Q: What does ML-r²SCAN give for Cu16Dy3In2Mg3Ti2 (C2/m)?
A: The intraband plasma energy at the r2SCAN level is 2.9 eV.

Task: estimate the ML-r²SCAN result for Y4CrSi3 (I4/mcm) (remark: without LO-TO splitting).
Answer: highest-frequency Γ mode without LO–TO splitting 331 cm-1